Estimated by a model fitted to DFT

Calculations on Ga on Zr's site next to K on Zr's site in monoclinic ZrO2 (P21/c) with surrogate HSE06 yield a binding energy of the complex (Ga_Zr[-] + K_Zr[0] ⇌ (Ga_Zr-K_Zr)[-], > 0 is attractive) of 1.61 eV.
With ML-HSE06, we obtain for a Sc–P defect pair (Sc_Hf–P_Hf) in monoclinic HfO2 (No. 14) a binding energy of the complex (neutral defects, > 0 is attractive) of 4.1 eV.
With ML-predicted HSE06, we obtain for a Na–Fe defect pair (Na_Ga–Fe_Ga) in monoclinic Ga2O3 a binding energy of the complex (Fe_Ga[0] + Na_Ga[-] ⇌ (Fe_Ga-Na_Ga)[-], > 0 is attractive) of 0.48 eV.